Cmcm Ca3VN3(001) on R-3m NaYS2(10-14), fit 2 by ML-r²SCAN+rVV10 with HSE06 band edges => E_v(Ca3VN3) - E_v(NaYS2) 1.33 eV
CuAlS2(110) on KF(100) by ML-r²SCAN+rVV10 with HSE06 band edges => E_v(CuAlS2) - E_v(KF) 3.42 eV
Cmce BaSiN2(010) on P-31m BaSb2O6(11-20) by ML-r²SCAN+rVV10 with HSE06 band edges => E_v(BaSiN2) - E_v(BaSb2O6) 3.56 eV
PbS(100) on CaF2(111) by ML-r²SCAN+rVV10 with HSE06 band edges => E_v(PbS) - E_v(CaF2) 5.22 eV
BaTe(100) on CuInSe2(101), fit 3 by ML-r²SCAN+rVV10 with HSE06 band edges => E_v(BaTe) - E_v(CuInSe2) -0.12 eV
Mg3NF3(100) on LaVO4(010) by ML-r²SCAN+rVV10 with HSE06 band edges => E_v(Mg3NF3) - E_v(LaVO4) 2.08 eV
MgSe(100) on Pb2OClF(010) by ML-r²SCAN+rVV10 with HSE06 band edges => E_v(MgSe) - E_v(Pb2OClF) 1.76 eV
Xe(100) on RbCaF3(100) by ML-r²SCAN+rVV10 with HSE06 band edges => E_v(Xe) - E_v(RbCaF3) 0.50 eV